Crystal  Space group  Theory  Predicted absorption onset energy minus bandgap [eV]
Cs2Sr2UO6  P-1  ML-r²SCAN shifted to the HSE06 gap + SOC  0.507